1. TiPb<sub>2</sub>B<sub>4</sub> (space group #71): ML-r2SCAN maximum plasma frequency 5.7 eV
2. Ca<sub>3</sub>Mg<sub>9</sub>Ag<sub>2</sub> (space group #71): ML-r2SCAN maximum plasma frequency 5.2 eV
3. Zn<sub>2</sub>Ga<sub>2</sub>Ge (space group #164): ML-r2SCAN maximum plasma frequency 9.3 eV
4. CePdZn (space group #109): ML-r2SCAN maximum plasma frequency 3.0 eV
5. Zr<sub>9</sub>Te<sub>8</sub> (space group #44): ML-r2SCAN+rVV10 maximum plasma frequency 1.9 eV
6. Ti<sub>6</sub>Ni<sub>5</sub>Cu (space group #2): ML-r2SCAN maximum plasma frequency 2.8 eV
7. La4Cr5Rh2 (space group C2/m): ML-r2SCAN maximum plasma frequency 2.1 eV
8. Sc<sub>6</sub>Co<sub>5</sub> (space group #71): ML-r2SCAN maximum plasma frequency 2.8 eV
9. HfCr14In7Ge44 (space group R3m): ML-r2SCAN maximum plasma frequency 1.8 eV
10. Ca<sub>16</sub>SbRh<sub>4</sub>N (space group #59): ML-r2SCAN maximum plasma frequency 2.1 eV
11. GdNi2Sb2 (space group P4/nmm): ML-r2SCAN maximum plasma frequency 3.9 eV
12. HfMoCu<sub>2</sub> (space group #123): ML-r2SCAN maximum plasma frequency 5.3 eV
13. CuGa2SeTe3 (space group P-3m1): ML-r2SCAN maximum plasma frequency 2.9 eV
14. SrPd<sub>4</sub>Au<sub>4</sub> (space group #87): ML-r2SCAN maximum plasma frequency 4.5 eV
15. Ga<sub>4</sub>Cu<sub>27</sub>Ag<sub>2</sub>As<sub>2</sub> (space group #71): ML-r2SCAN maximum plasma frequency 5.6 eV
16. SrIrCu<sub>3</sub> (space group #63): ML-r2SCAN maximum plasma frequency 4.3 eV